Surrogate-model predictions

surrogate HSE06 gives one As atom in place of a host N atom and Ti occupying one Al site side by side in w-AlN an equilibrium binding energy at the conduction band's bottom of 0.68 eV. estimated HSE06 predicts that a nearest-neighbor pair of a F atom at an interstitial site and Sn replacing a Ga atom in wurtzite GaN (space group P63mc) has a pair binding energy for a Fermi level at mid-gap of 0.62 eV.